Machine-learning estimates for possibly hypothetical materials (not calculations)

With ML-DFT-r2SCAN, we obtain for melt-quenched amorphous Ge0.14Si0.13Se0.52S0.21 (remark: a learned potential made the glass) a static dielectric constant of 6.17.